Surrogate-model predictions

crystal; method; remark; interfacial work of separation [J m-2]
AlN(10-10)/BaBr₂(101) junction; surrogate r2SCAN+rVV10; -; 0.91
V(110) in contact with Bi₂O₃(−101) (bismite type); surrogate r2SCAN+rVV10; this method failed a lab check: a work of adhesion's change between two substrates; 3.16
Fd-3m ScNi2(110) on P63/mcm Zr5Ge3(10-10); surrogate r2SCAN+rVV10; -; 3.57
BiAlO₃(11-20)/cubic C(110) junction; surrogate r2SCAN+rVV10; -; 2.2
PdGe(101)/KSmS₂(0001) junction; surrogate r2SCAN+rVV10; this method failed a lab check: work of separation; 0.33
Au(111) in contact with LaInO₃(010) (orthorhombic perovskite type); surrogate r2SCAN+rVV10; this method failed a lab check: a work of adhesion's change between two substrates; 1.47
HfTe₂(0001)/AgCd₂GaS₄(100) junction; surrogate r2SCAN+rVV10; this method failed a lab check: work of separation; 0.26
LaCu₂(0001)/ScB₂(0001) junction; surrogate r2SCAN+rVV10; -; 4.11
MoGe₂(001)/Co₂MnSi(110) junction; surrogate r2SCAN+rVV10; -; 3.38
CuSe₂(010)/AgScO₂(0001) junction; surrogate r2SCAN+rVV10; this method failed a lab check: work of separation; 1.03
Sb₂Te(0001)/FePt(001) junction; surrogate r2SCAN+rVV10; -; 2.24
ZrSi(010)/NaCl(100) junction; surrogate r2SCAN+rVV10; this method failed a lab check: work of separation; 0.57
Cr₂AlC(0001)/Al₆Ge₅(10-11) junction; surrogate r2SCAN+rVV10; this method failed a lab check: work of separation; 3.51
V₈N(110)/Ni(110) junction; surrogate r2SCAN+rVV10; -; 4.98
Ru(10-10)/WS₂(0001) junction; surrogate r2SCAN+rVV10; this method failed a lab check: work of separation; 1.57
GaP(111)B/GaAs(111)B junction; surrogate r2SCAN+rVV10; -; 1.92
RuO₂(101)/Sr₂Ru₃O₁₀(10-1) junction; surrogate r2SCAN+rVV10; -; 1.58
RbLaSe₂(10-14)/LuNbO₄(110) junction; surrogate r2SCAN+rVV10; -; 0.83
HoMg(100)/NaCl(110) junction; surrogate r2SCAN+rVV10; this method failed a lab check: work of separation; 0.71
Cr₃C₂(101)/hexagonal Si₃N₄(11-20) junction; surrogate r2SCAN+rVV10; this method failed a lab check: work of separation; 4.05
TaSe₃(001)/BaGeF₆(01-12) junction; surrogate r2SCAN+rVV10; this method failed a lab check: work of separation; 0.25
Hf₅Te₄(110)/Ra(110) junction; surrogate r2SCAN+rVV10; -; 0.83
CoSn(10-10)/PdCu₃(100) junction; surrogate r2SCAN+rVV10; -; 3.16
HfRu(110)/TiC(100) junction; surrogate r2SCAN+rVV10; -; 3.38
Fm-3m LaH2(110) on Pm-3m ScAl3(111); surrogate r2SCAN+rVV10; -; 1.24
Mo(110) in contact with Ta-terminated TaB₂(0001) (aluminium diboride type); surrogate r2SCAN+rVV10; this method has passed no lab check, and failed one on pairs that react; 5.61
Ca₂Nb₂O₇(110)/YAlO₃(001) junction; surrogate r2SCAN+rVV10; -; 0.93
CdO(100)/Ca₃BiN(100) junction; surrogate r2SCAN+rVV10; -; 1.38
Ir(111) in contact with Zr-terminated SrZrO₃(010) (orthorhombic perovskite type); surrogate r2SCAN+rVV10; this method failed a lab check: a work of adhesion's change between two substrates; 1.59
BaAgP(10-10)/NaBr(110) junction; surrogate r2SCAN+rVV10; -; 0.38
La(001) in contact with Mo-terminated Mo₂B(001) (CuAl2 type); surrogate r2SCAN+rVV10; this method has passed no lab check, and failed one on pairs that react; 2.9
P63/mmc YCuO2(10-10) on P-3m1 La2O3(0001); surrogate r2SCAN+rVV10; -; 1.45